Machine-learning estimates, not calculations

surrogate r2SCAN+rVV10 run on Cmcm BaPd(010) deposited on Fm-3m Na2Te(111) (remark: this method failed a lab check: work of separation) finished: ideal work of separation = 0.47 J/m2
surrogate r2SCAN+rVV10 run on I4/mmm Ba2ZnN2(001) deposited on Pm-3m ScF3(100) finished: ideal work of separation = 0.49 J/m2